Machine-learning estimates (not calculations).

interface of Ba₀.₅Sr₀.₅Hf₀.₂₅Sn₀.₇₅O₃ with CaZrO₃, coherently strained to (001)-oriented BaSn₀.₅Ti₀.₅O₃ by an ML model of a dielectric-dependent hybrid+SOC (remark: this method failed a lab check) -> valence band offset Ev(Ba₀.₅Sr₀.₅Hf₀.₂₅Sn₀.₇₅O₃) − Ev(CaZrO₃) -0.2 eV
IrMnPaS₃ (Cmcm) by ML-r²SCAN+rVV10 -> predicted band gap 0.0 eV
KMnH3 (R-3m) by ML-hybrid DFT (HSE06) -> predicted band gap 1.8 eV
beta-Cs₂I₄O₁₁ by ML-DFT (r2SCAN) -> static dielectric constant 11
amorphous Ti66Zr25Al9 oxide by ML-r²SCAN with HSE06's shift (remark: a learned potential made the glass; this method failed a lab check) -> predicted Tauc optical gap 4.1 eV
SnYZr₂(001) surface (P4/mmm) by ML-DFT (r2SCAN) -> oxygen adsorption energy calculated with the r²SCAN functional -2.8 eV
La12In4Co3Ir (Pc) by ML-DFT (r2SCAN) -> plasma energy ħω_p 1.5 eV
CuZn(110) on ScPO4(100) (zircon structure) by ML-r²SCAN+rVV10 with HSE06 band edges -> φBn 2.0 eV
CuAu(101) on a Sr-terminated SrSnO₃(010) (orthorhombic perovskite structure) substrate by ML-r²SCAN+rVV10 (remark: this method failed a lab check) -> W_sep 0.8 J/m^2
LaScSe₃ (C2/m), Se-site Br (BrSe) by ML-r²SCAN+rVV10 with HSE06 band edges (remark: further charges may be stable) -> ε(+1/0) − Ev 1.1 eV
S₃SbSc (Pnma) by ML-r²SCAN+rVV10 (remark: without LO-TO splitting) -> ω_max(Γ) 362 cm^-1
AlBCa₂O₇Si (P2₁) by ML-DFT (r2SCAN) -> shear modulus 69 GPa
InNi₂Pd₅(221) surface (Cmmm) by ML-DFT (r2SCAN) -> surface energy γ 1.4 J/m^2
Ga(010) on a Ca-terminated CaTiO₃(010) (orthorhombic perovskite structure) substrate by ML-r²SCAN+rVV10 with HSE06 band edges -> φBn 0.7 eV
monolayer SnS/IrTe₂ by ML-r²SCAN+rVV10 with HSE06 band edges (remark: this method failed a lab check) -> φBn 1.5 eV
La2Ir2B (Immm), neutral La vacancy, La-rich by ML-DFT (r2SCAN) -> E_f 2.2 eV